formula, space group, case, functional, γ_surf [J m-2]
Ba2ZnHf2O7, P-421m, (001) surface, ML-DFT-r2SCAN, 0.91
Mg₆Ga₄Se₃S₆O₃, "I4̄2d, no. 122", (102) surface, ML-DFT-r2SCAN, 0.71
Cu3GaO6, Cmmm, (001) surface, ML-DFT-r2SCAN, 1.06
Ni₃Te₂, "R32, no. 155", (112̄3) surface, ML-r2SCAN+rVV10, 0.80